Neural-network predictions for materials that may not exist:

With ML-r2SCAN meta-GGA, we obtain for KMg5Sn2 (Immm) a Young's modulus of 50 GPa.

With ML-r2SCAN meta-GGA, we obtain for Ce₆NbO₁₂ (R3̄) a percentage of solar radiation absorbed by an opaque slab of 84.3 %.